Machine-learning estimates, not calculations

| Formula | Symmetry | Case | Theory | Remark | Result |
|---|---|---|---|---|---|
| cubic diamond (C) | - | Fe_i-Sn_C pair | surrogate HSE06 | - | binding energy (neutral defects, positive means attraction) 0.44 eV |
| monoclinic ZrO2 | P21/c | O_i-Mg_Zr pair | ML-estimated HSE06 | - | binding energy (neutral defects, positive means attraction) 1.25 eV |
| 3C-SiC | F-43m | Be on Si's site next to Cl on C's site | estimated HSE06 | - | binding energy (neutral defects, positive means attraction) 5.92 eV |
| monoclinic InGaZnO4 | P2/m | Te_O-S_O pair, long-range-ordered alloy | estimated HSE06 | - | binding energy (EF at the CBM, positive means attraction) 0.32 eV |
| HfO2 | Pca21 | B on Hf's site next to Sc on Hf's site | estimated HSE06 | shallow levels aren't counted | (2-/3-) defect level above the top of the valence band 5.46 eV |
| wurtzite AlN | - | interstitial Pd diffusion, singly positive | ML-r2SCAN | - | migration barrier 0.95 eV |
| cubic GaP | - | Se_P-S_P pair | surrogate HSE06 | - | binding energy (S_P^{1+} + Se_P^{1+} → (S_P-Se_P)^{2+}, positive means attraction) -0.34 eV |
| ordered zinc-blende In0.5Ga0.5As | - | diffusion of As-site F via As vacancies, singly negative | ML-estimated HSE06 | - | migration barrier 2.46 eV |
| beta-Si3N4 | - | P_Si-Na_Si pair | estimated HSE06 | - | binding energy (neutral defects, positive means attraction) 5.08 eV |
| ZB InP | - | F_P-Al_In pair | ML-estimated HSE06 | - | binding energy (EF at the CBM, positive means attraction) 0.36 eV |
| corundum (Al2O3) | - | Na_i-Cl_i pair | estimated HSE06 | shallow levels aren't counted | (2+/1+) defect level below the bottom of the conduction band 5.23 eV |
| molybdenite (MoS2) | P63/mmc | Hf_Mo-Be_Mo pair | ML-HSE06 | shallow levels aren't counted | (1-/2-) defect level above the top of the valence band 0.7 eV |
| alpha-quartz SiO2 | P3221 | Na_i-As_Si pair | ML-estimated HSE06 | - | binding energy (As_Si^{0} + Na_i^{1+} → (As_Si-Na_i)^{1+}, positive means attraction) 0.32 eV |
| hafnon (HfSiO4) | - | Sc_Hf-O_Hf pair | ML-HSE06 | - | binding energy (neutral defects, positive means attraction) 1.47 eV |
| GaAs | F-43m | Pd migration by the interstitial mechanism, zinc-blende, charge +1 | estimated r2SCAN | - | migration barrier 0.25 eV |
| c-Si | - | Cu_i-Au_Si pair | estimated HSE06 | - | binding energy (EF at the CBM, positive means attraction) 1.16 eV |